Surrogate-model predictions

According to surrogate HSE, the Mo–Hf complex (Mo_Zr–Hf_Zr) in m-zirconium dioxide (remark: shallow levels aren't counted) has a transition level above valence band (+2/+1) of 2.72 eV.

At the ML-HSE level, a pair made of an interstitial vanadium atom and an interstitial Ni atom in wurtzite beryllia in P63mc, No. 186 (remark: shallow levels aren't counted) shows a transition level above valence band (-1/-2) of 8.9 eV.

At the ML-estimated HSE level, the H–Se complex (H_i–Se_Si) in c-silicon (remark: shallow levels aren't counted) shows a transition level above valence band (+1/0) of 1.04 eV.

At the estimated HSE level, the Zn–B complex (Zn_La–B_La) in A-lanthana (remark: shallow levels aren't counted) shows a transition level above valence band (-3/-5) of 5.01 eV.